Rough figures, taken from calculations and perturbed at random

Within approximate HSE06, the first-neighbour pair formed by one Ti atom in place of a host Hf atom and Y on the Hf sublattice in polar orthorhombic HfO2 (remark: the host may rearrange around Ti_Hf–Y_Hf(+1)) is found to have a E(+1/0) − E_VBM of 0.54 eV. A nearest-neighbor pair of interstitial H and a missing C atom in 4H-SiC was studied in approximate HSE06, where its (+1/0) level measured from the valence band maximum equals 2.47 eV.